Estimates, from a fitted model

Columns: ML-estimated energy gap [eV]; ML-estimated Debye θ [kelvin]; ML-estimated average volume per atom [Å³]; ML-estimated incompressibility [GPa]; ML-estimated formation enthalpy [eV/atom]
CaSe0.06S0.94: 4.37 430 23.2 62 -2.47
NiO0.97F0.03: 3.86 596 9.15 190 -1.28
Sn0.99Ta0.01O2 (P4_2/mnm): 3.83 557 11.84 211 -2.02
K2SeO3: 4.97 257 18.59 24.7 -1.67
P0.96Mo0.04N: 2.32 528 13.85 62 -0.09
ZnMg(SeO4)2: 4.68 406 12.39 65 -1.42
C2.25Ca0.75H9ClSi: 6.05 306 11.60 13.8 -0.42
SnS1.8Se0.2 (P3121): 1.91 223 23.3 31.1 -0.51
InSe0.6Te0.4: 0.96 163 30.1 31.0 -0.50
Rb3Ga3Ge7S20: 3.22 244 24.6 26.1 -0.81
Hg2In2O14Pb6S: 2.85 198 16.68 54 -1.31
AgScGeS4: 2.09 271 21.1 55 -1.01
La3CuSiS7: 2.63 304 22.2 68 -1.87
ordered As1.5Sb0.5Mg: 1.32 242 25.3 41.3 -0.38
K2Na2Sb10O17: 3.08 237 17.85 30.6 -1.60
GdAl3La3.3Pr0.7O12: 6.02 484 12.78 161 -3.74
CsAs2O6: 4.50 317 16.01 49.9 -1.61
ZrFe2Ge: 0.37 465 13.72 168 -0.42
Hf0.02Zr0.98TaN3: 1.64 530 11.19 259 -1.47
Ba4Cu0.2Co0.8Re2O12: 1.56 305 13.83 106 -2.47
NaBe0.94Cd0.06As: 1.55 357 19.24 43.7 -0.45
H2Se0.99Te0.01O4: 4.91 268 11.65 20.3 -0.86
Fe0.25Co0.75Cl2: 3.56 212 21.6 25.6 -1.08
La2VCo0.9Ca0.1O6: 0.39 409 12.07 155 -3.04
Ag2CaSiS4 (I-42m): 2.25 223 21.0 54 -0.98
K0.1Rb0.9GdS2: 3.79 253 27.7 43.9 -2.12
CuHgPW2S8: 1.56 213 21.0 37.8 -0.49
AgNaCdSiS4: 2.79 240 22.6 48.3 -0.82
KSb5Te8: 0.44 160 33.0 32.1 -0.24
K2SiP2S6: 2.86 221 25.1 16.8 -0.83
ZnAg2(TaS3)2: 1.18 233 19.81 67 -0.79
Ce0.94Nd0.06N: 0.90 387 16.24 142 -1.75